ML estimates for known or invented materials (not simulated directly)

formula & symmetry & case & method & isotopically pure lattice thermal conductivity [W/(m K)] \\
\hline
RuCo$_{2}$InAlTi$_{2}$O$_{12}$ & #2 & for T = 300 K & ML-r2SCAN+U & 7.3 \\